Surrogate-model predictions

Pm3̄m NbRh₃ (100)/Cmcm HfGe₂ (001)
functional: ML-estimated r2SCAN+rVV10
separation work: 4.17 J/m²